We used a machine-learned model to estimate what the named method would give for every value below; these are not calculations or measurements. Some random noise has been added.

The ML-r²SCAN result for the interface segregation energy of the WB2/Si(111) heterointerface hosting Al on a host lattice site (remark: an idealized interface) is -1.43 eV.
The entry for the Nb-vacancy pair (NbZr–VZr) in baddeleyite (zirconium oxide) records the ML-HSE Eb (neutral pair from neutral constituents, energy cost of separating the pair) as 3.7 eV.
The ML-HSE value of the pairing energy (> 0 is attractive) for neutral defects for S on Si's site next to interstitial Cu in diamond cubic Si (Fd-3m) is about 0.37 eV.
For In at a site normally held by Si at the boundary between SiGe(110) and a film of CuAl (remark: an idealized interface), ML-r²SCAN gives the minimum segregation energy (interface minus semiconductor interior, at the most favourable site) as -1.2 eV.
If ML-r²SCAN is used for the Sc interstitial at the Ge(001) face beneath a layer of MoSi2 (remark: an idealized interface), the resulting best-site segregation energy is -2.60 eV.
For Pt-terminated delafossite-structured PtCoO2(0001) coated with Co(0001), with 6.3e14 atoms/cm² of F at the boundary (remark: this method has passed no lab check, and failed one on pairs that react), we find the ML-r2SCAN+rVV10 work of separation (relaxed, with the impurity staying on whichever surface gives the lower energy) to be 2.5 J/m2.
ML-HSE interstitial detachment energy (cost of moving the added interstitial far from the cluster, all species neutral) for diamond cubic elemental silicon containing interstitial C attached to the vacancy-centred Zn4V cluster: 3.4 eV.
[ML-r²SCAN] The energy of segregation (dopant at the optimal interface site minus dopant in the semiconductor) for a single Nb interstitial where a-Ga0.9Al0.1O1.5 meets Si(001) (remark: an idealized interface; a learned potential made the glass) is about -0.1 eV.
ML-r²SCAN puts the interfacial segregation energy for the B_i defect at the interface that Si(001) forms with V2C (remark: an idealized interface) at -3.5 eV.
In this work, the binding energy (positive if they attract) (between neutral defects) for a complex of an oxygen monovacancy and a chromium dopant on a zirconium site in zircon-type ZrSiO₄ at the ML-HSE level is about 3.5 eV.
In the ML-HSE description of a defect pair of a substitutional Na impurity at the In site and a missing In atom (Na_In–v_In) in bixbyite In2O3, the Eb for neutral defects (> 0 is attractive) is about 0.0 eV.
Note that the ML-r²SCAN interface segregation energy for La3In (relaxed from COD 1538828) on Si(001) with interstitial Ti at the interface (remark: an idealized interface) is -1.3 eV.
Result for a complex of cadmium on a lattice site and the silver interstitial in germanium, ML-HSE level, Eb (energy cost of separating the pair) for neutral defects: 1.4 eV.
Here the trapping energy (energy released when the neutral cluster binds one more neutral interstitial) for the complex formed when the Mn_i defect joins the vacancy-centred In3V cluster in α-Ge is given by ML-HSE as 2.3 eV.
With the ML-HSE functional, the complex binding energy for neutral pair from neutral constituents (positive = bound) for a complex of a Sb-on-S substitution and a Sb-on-Mo substitution in 2H-MoS2 works out to 0.2 eV.
Within ML-HSE, the binding energy (positive if they attract) (between neutral defects) for a defect pair of an interstitial titanium atom and an interstitial silver atom in α-Ge comes to about 0.98 eV.
The ML-HSE prediction for the pair binding energy for neutral defects (positive = bound) of a pair made of a Pt interstitial and a vanadium substitutional in diamond-cubic Ge is 1.2 eV.
Our ML-r²SCAN estimate of the separation energy per unit area (after relaxation, impurity kept on the side that minimizes the energy) for the Sb(0001)/Mo-terminated cubic perovskite-structured SrMoO3(001) interface after the addition of Cl at a coverage of 2.00 ML (remark: not checked against measurements) is 1.0 J/m2.
